| compound | symmetry | theory | room-temperature resistivity [micro-ohm cm] |
|---|---|---|---|
| monoclinic Sc6SiSe5 | C2/m, no. 12 | ML-r2SCAN | 30 |